Rough figures, taken from calculations and perturbed at random.

Modelling MoO3(100) [Pnma] on P(010) [Cmce] with approximate r2SCAN+rVV10 with HSE06 band edges, one finds that the valence band discontinuity ΔEv (positive if higher in MoO3) is about -3.8 eV.
The approximate HSE06 result for the E_bind (neutral defects, isolated defects minus complex) of silver at the zinc position neighboring a lithium interstitial defect in ZnO is about 2.48 eV.
The short answer is that the approximate r2SCAN+rVV10 with HSE06 band edges conduction band discontinuity ΔEc (positive if higher in SrFI) for 1L-SrFI/1L-InSe is 1.91 eV.
With the approximate r2SCAN functional, the metastable E(+/0) - E_VBM for magnesium at the hafnium position neighboring an oxygen vacancy in monoclinic HfO2 (P21/c) works out to about 0.3 eV.
The approximate HSE06 (Ansatz, unrelaxed) number for the segregation energy ΔE_seg vs. bulk of the B_Si defect coordinated to 1 Ge and 3 Si at site 1 in plane 5 of Si0.5Ge0.5/a-Ti0.33(Si,Ge)0.67 junction sample 4 is about -0.21 eV.
The approximate r2SCAN functional places the E(0/-) - E_VBM for lanthanum at the hafnium position neighboring tantalum at the hafnium position in ordered Hf0.5Zr0.5O2 (Pc, an ordered alloy) at 4.03 eV.
Going by approximate r2SCAN+rVV10 with HSE06 band edges, the valence band discontinuity ΔEv (positive if higher in AgAlSe2) for AgAlSe2(101) [I-42d] on CrN(100) [Fm-3m] should be about -0.20 eV.
Approximate HSE06 puts the highest transition state energy for dopant hopping for diffusion of the O_N-V_N complex in β-Si3N4 (P63/m, q=+2) (remark: At the highest saddle the closed shell isn't the lowest electronic state) at 5.1 eV.
The E(+/0) - E_VBM that approximate HSE06 assigns to beryllium at the aluminum position neighboring lithium at the aluminum position in AlN is 0.59 eV.
The approximate r2SCAN value of the segregation energy at the most favourable site for Tl solute in hcp Co at 400 K is about -0.91 eV.
For the Em (3D) for diffusion of the Cd_Ca-V_Ca complex in fluorite-type CaF2 (Fm-3m, q=-2), the approximate HSE06 value is about 2.11 eV.
